crystal, theory, remark, valence offset (film less substrate) [eV]
tetragonal BaTiO3(110) grown on rhombohedral ScCl3(0001), ML-r2SCAN+rVV10 with HSE06 band edges, -, 2.03
trigonal SnS2(0001) grown on tetragonal Ba2CaWO6(110), ML-r2SCAN+rVV10 with HSE06 band edges, -, -0.51
orthorhombic Cs2Se3(010) grown on SnSe(010) (Cmcm), ML-r2SCAN+rVV10 with HSE06 band edges, -, -0.60
orthorhombic PtO2(010) grown on tetragonal AgGaSe2(110), ML-r2SCAN+rVV10 with HSE06 band edges, -, -0.64
cubic Ar(100) grown on tetragonal CaHCl(001), ML-r2SCAN+rVV10 with HSE06 band edges, -, -3.84
monoclinic HfS3(001) grown on cubic Sc2O3(110), ML-r2SCAN+rVV10 with HSE06 band edges, -, -0.25
"hexagonal SrIn2P2(0001) grown on trigonal SiO2(10-11), fit 2", ML-r2SCAN+rVV10 with HSE06 band edges, -, 4.33
tetragonal CsAgO(101) grown on orthorhombic AlGaN2(100) [wurtzite (11-20)], ML-r2SCAN+rVV10 with HSE06 band edges, -, 0.34
cubic Ho2O3(110) grown on hexagonal MoSe2(0001), ML-r2SCAN+rVV10 with HSE06 band edges, 4f levels left out, -0.90
rhombohedral Ca2AsI(0001) grown on cubic PtP2(110), ML-r2SCAN+rVV10 with HSE06 band edges, -, 0.21
cubic CrN(100) grown on cubic SrTiO3(110), ML-r2SCAN+rVV10 with HSE06 band edges, -, 2.21
fluorite CaF2(110) grown on rhombohedral RbLaO2(10-14), ML-r2SCAN+rVV10 with HSE06 band edges, -, -3.49
trigonal CaZn2As2(10-11) grown on tetragonal CaHCl(001), ML-r2SCAN+rVV10 with HSE06 band edges, -, 3.79
hexagonal TlInS2(10-12) grown on hexagonal ZnO(0001)A, ML-r2SCAN+rVV10 with HSE06 band edges, -, 1.73
"cubic BaSe(100) grown on CaFe2O4-type SrIn2O4(100), fit 2", ML-r2SCAN+rVV10 with HSE06 band edges, -, 1.71
cubic Cu3TaSe4(110) grown on sulvanite-type Cu3VSe4(110), ML-r2SCAN+rVV10 with HSE06 band edges, -, -0.18
Cmce LaOS(201) on P42/nmc HfO2(101), ML-r2SCAN+rVV10 with HSE06 band edges, -, 2.98
"tetragonal Si3Ge(112) [diamond structure (110)] grown on wurtz-stannite Cu2CdSiSe4(010), fit 2", ML-r2SCAN+rVV10 with HSE06 band edges, -, 0.72
cubic ZnS(100) grown on hexagonal MoSe2(0001), ML-r2SCAN+rVV10 with HSE06 band edges, -, -0.20
tetragonal ZrO2(001) grown on orthorhombic K2PtS2(011), ML-r2SCAN+rVV10 with HSE06 band edges, -, -3.85
orthorhombic In4Te3(010) grown on cubic BeSe(111)A, ML-r2SCAN+rVV10 with HSE06 band edges, -, 1.36
SiO2(100) (P41212) grown on cubic PbTiO3(100), ML-r2SCAN+rVV10 with HSE06 band edges, -, -1.82
stannite Cu2CdSnTe4(101) grown on β-NaN3(01-12), ML-r2SCAN+rVV10 with HSE06 band edges, -, 1.98
P-3m1 MgCl2(0001) on P42/mnm MgSb2O6(101), ML-r2SCAN+rVV10 with HSE06 band edges, -, -0.61
"cubic CaO(100) grown on hexagonal MoTe2(0001), fit 2", ML-r2SCAN+rVV10 with HSE06 band edges, -, -0.46
chalcopyrite CaGeN2(001) grown on post-perovskite CaPtO3(110), ML-r2SCAN+rVV10 with HSE06 band edges, -, 0.20
hexagonal InN(11-20) grown on defect chalcopyrite ZnAl2Te4(100), ML-r2SCAN+rVV10 with HSE06 band edges, -, 0.02
R-3m Al4C3(0001) on Pnma CaH2(100), ML-r2SCAN+rVV10 with HSE06 band edges, -, 1.44
tetragonal Cu2HgGeS4(110) grown on cubic GaP(110), ML-r2SCAN+rVV10 with HSE06 band edges, -, -0.06
orthorhombic Sr2Si(100) grown on cubic SrTiO3(110), ML-r2SCAN+rVV10 with HSE06 band edges, -, 3.14
P-1 Ca2V2O7(101) on P63/mmc MoTe2(0001), ML-r2SCAN+rVV10 with HSE06 band edges, -, -2.47
monoclinic SrNb2O6(010) grown on tetragonal Ba3SiO5(112), ML-r2SCAN+rVV10 with HSE06 band edges, -, -2.24